ML estimates for real and hypothetical materials

| Formula | Symmetry | Functional | Remark | Predicted minimum direct energy gap [eV] |
|---|---|---|---|---|
| Sn3Al3SbSi2O14 | P212121 | ML-r²SCAN | - | 3.24 |
| monoclinic NbThKO<sub>5</sub> | C2/c | ML-HSE06 | - | 5.36 |
| MgTiZnO4 | P4122 | ML-r²SCAN | - | 3.28 |
| tetragonal La<sub>2</sub>PbS<sub>4</sub> | I-42d | ML-HSE06 | - | 2.97 |
| FrVCuNiF9 | C2/m | ML-r2SCAN+U | - | 1.23 |
| triclinic C<sub>10</sub>H<sub>16</sub>F<sub>6</sub>N<sub>10</sub>O<sub>2</sub>Hf | P-1 | ML-HSE06 | - | 4.97 |
| Ag8Cd4HfSi3Te8Se8 | C2 | ML-r2SCAN+rVV10 | - | 1.00 |
| AuBiErHf₂Ir₂SnTe | Imm2 | ML-HSE06 | 4f levels left out | 0.81 |
| orthorhombic Cu<sub>2</sub>SO<sub>3</sub>F<sub>2</sub> | Pnma | ML-r²SCAN | - | 1.41 |
| monoclinic CoLi<sub>4</sub>F<sub>7</sub> | C2/m | ML-r²SCAN | - | 1.76 |
| hexagonal NH<sub>6</sub>ScP<sub>2</sub>O<sub>6</sub> | P6<sub>3</sub>mc | ML-HSE06 | - | 6.72 |
| monoclinic Ag<sub>3</sub>Cu<sub>3</sub>Ti<sub>2</sub>Pu<sub>2</sub>O<sub>16</sub> | P2<sub>1</sub>/c | ML-r²SCAN | - | 0.40 |
| EuAg2Te2 | P-3m1 | ML-HSE06 | - | 1.33 |
| orthorhombic SrGe<sub>3</sub>N<sub>4</sub> | Pbca | ML-HSE06 | - | 3.34 |
| triclinic C<sub>22</sub>H<sub>34</sub>N<sub>2</sub>Ni<sub>2</sub>O<sub>20</sub> | P-1 | ML-r2SCAN+rVV10 | - | 2.47 |
| monoclinic Al<sub>2</sub>Te<sub>2</sub>Se | Cc | ML-HSE06 | - | 2.68 |
| tetragonal Ga<sub>2</sub>Cu<sub>2</sub>BaN<sub>4</sub> | P4<sub>2</sub>/m | ML-HSE06 | - | 1.48 |
| orthorhombic CaGeSe<sub>3</sub> | C222<sub>1</sub> | ML-HSE06 | - | 2.22 |
| CuMg2InSe4 | I-4 | ML-HSE06 | - | 1.87 |
| Sr4LaSb3O13 | R3m | ML-HSE06 | - | 3.90 |
| triclinic C<sub>17</sub>H<sub>13</sub>NSeS<sub>2</sub> | P-1 | ML-r2SCAN+rVV10 | - | 2.42 |
| orthorhombic K<sub>2</sub>S<sub>2</sub> | Pbam | ML-HSE06 | - | 2.97 |
| AgAuScGaTe3Se | P1 | ML-HSE06 | - | 1.38 |
| SrCaNiN2 | Pnma | ML-r²SCAN | - | 0.98 |